# Properties predicted by machine learning for known or invented materials

compound, functional, remark, work of separation (WoS) [J m-2]
cubic LuPd(100)/WC-type zirconium monotelluride (10-11) interface, ML-r2SCAN+rVV10, this method failed a lab check, 2.52
rhombohedral molybdenum disulfide (0001)/tetragonal Sr2Nb5O9(001) interface, ML-r2SCAN+rVV10, this method failed a lab check, 0.99